Machine-learning estimates, not calculations

formula, method, ideal work of separation [J m⁻²]
Cmcm ZrSi(001) on I4/mcm Mo5Ge3(101), estimated r²SCAN+rVV10, 4.1